Estimates, from a fitted model

# ML-estimated linear thermal expansion coefficient [10⁻⁶/K]; ML-estimated Debye θ [K]
Hf0.8Ta0.2B1.92 = 5.9 665
Mo0.2V0.8 = 8.2 366
Mn2Si0.0786C0.1834N0.658 = 15.9 485
Ba6Lu1.7In0.3W3O18 = 9.6 340
CdNd2O4 = 9.8 344
Cu0.8Mn0.2O2 = 12.5 342
FeLiSe2 = 16.9 218
MnSnTe3 = 13.2 160
WSe2O6 = 16.6 268
K2V4O11 (Pnna, #52) = 18.1 366
RhSi2 = 8.7 391
Sc2Se1.8Te1.2 (R-3m, #166) = 13.0 250
OsI4 (Fdd2, #43) = 25.8 107
TlBr0.96I0.04 = 34.9 123
CaTb3Be13Al2 = 11.0 561
V3Ni2 = 11.4 437